Surrogate-model predictions

Crystal & Space group & System & Theory & Result \\
\hline
zinc blende gallium antimonide & F$\bar{4}$3m & Si$_{i}$ diffusion, charge state 0 & estimated HSE06 & migration barrier 0.6 eV \\
2H-tungsten diselenide & - & complex of Cl incorporated on the Se sublattice and As incorporated on the Se sublattice (ClSe–AsSe) & ML-predicted HSE06 & binding energy for As$_{Se}$ (q = -1) + Cl$_{Se}$ (q = +1) -> (As$_{Se}$-Cl$_{Se}$) (q = 0) (positive = bound) 0.51 eV \\
Si2N2O & Cmc21 & Cl on O's site next to P on O's site & ML-predicted HSE06 & binding energy for Cl$_{O}$ (q = +1) + P$_{O}$ (q = 0) -> (Cl$_{O}$-P$_{O}$) (q = +1) (positive = bound) 0.19 eV \\
Sc2O3 & Ia-3 & Fe migration by the interstitial mechanism, bixbyite, charge +3 & ML-predicted HSE06 & migration barrier 1.53 eV \\